Approximate values: calculated results with some random noise added.

Here the valence band offset (β-Al0.75In0.25GaO3 relative to β-Al0.75In0.5Ga0.75O3) for β-Al0.75In0.25GaO3/β-Al0.75In0.5Ga0.75O3 (substrate: β-Al0.75In0.5Ga0.75O3(−201)) (remark: this method failed a lab check: barrier for holes) is given by approximate dielectric-dependent hybrid+SOC as -0.2 eV.
Going by approximate HSE06+SOC, the valence band offset (Hg0.375Zn0.625S relative to AlAs0.6875P0.3125) for HgZnS (Hg fraction 0.375)/AlAsP (P fraction 0.3125) (substrate: GaAs(110)) should be about -0.5 eV.
The approximate HSE06+SOC value of the valence band offset (MgS relative to Zn0.5625Mg0.4375S0.6875Se0.3125) for MgS/Zn0.5625Mg0.4375S0.6875Se0.3125 on MgS(001) is about -0.82 eV.
Approximate r2SCAN puts the migration barrier Em in the [0 0 1] direction for Zn interstitial migration in orthorhombic disilicon dinitride oxide (Cmc2_1, orthorhombic, q = +2) at about 0.59 eV.
In approximate r2SCAN, the grain-boundary segregation free energy ΔG_seg associated with arsenic in platinum at 700 K is -0.57 eV.
When Sb for Si in plane 2 (site 1, with 4 Si as neighbours) at a contact of amorphous Ti0.50Si0.50 on Si, sample 15 is treated with approximate HSE06+SOC, the segregation energy E_seg from the bulk is about -0.45 eV.
Turning to the Al2O3(0001) [R-3c]/MoTe2(0001) [P6_3/mmc] heterojunction, the approximate r2SCAN+rVV10 with HSE06 band edges conduction band offset (Al2O3 relative to MoTe2) amounts to about 4.7 eV.
The approximate r2SCAN+rVV10 with HSE06 band edges data give the valence band offset (WTeSe relative to Mo0.75W0.25S2) for Mo0.75W0.25S2 on WTeSe (remark: this method failed a lab check: barrier for holes) as 0.4 eV.
Approximate HSE06 (Ansatz, unrelaxed) segregation energy E_seg from the bulk for the As dopant occupying Si site 2 in layer 3 of an amorphous Ti0.50(Si,Ge)0.50 contact to Si0.5Ge0.5 (2 Ge and 2 Si nearest neighbors, sample 12): -0.73 eV.
In this work, the association energy (positive = bound) for Fermi level at the host's own trapped hole's level for the complex formed by a F dopant on an O site and a F dopant on an O site in bixbyite yttrium(III) oxide at the approximate HSE06 level is about -0.1 eV.
Density functional theory with approximate r2SCAN puts the ΔE_seg (InP bulk → interface) for substitutional Te on the As or P site at the In0.5Al0.5As/InP(001) heterointerface (1.43×10¹⁴ cm⁻²) at about 0.00 eV.
The approximate HSE06 number for the (0/−) CTL above the VBM of Ga on Sn's site in rutile SnO2 (P42/mnm) is -0.16 eV.
What does approximate r2SCAN give for the metastable (+/0) CTL above the VBM of the complex formed by a vacant O site and a Ga dopant on a Sn site in romarchite (stannous oxide)? 0.41 eV.
System: the complex formed by a W dopant on a Hf site and a La dopant on a Hf site in monoclinic hafnium dioxide (P2_1/c, monoclinic) (remark: some electrons of La_Hf–W_Hf(-4) may be the host's own); functional: approximate PBE0; (2−/4−) CTL above the VBM: 5.84 eV.
Density functional theory with approximate HSE06 (Ansatz, unrelaxed, k points: 2, spin orbit: False) puts the segregation energy E_seg from the bulk for Sb in a void of the film (site 1, with 4 Ti and 5 Si as neighbours) at a contact of amorphous Ti0.50Si0.50 on Si, sample 23 at 0.12 eV.
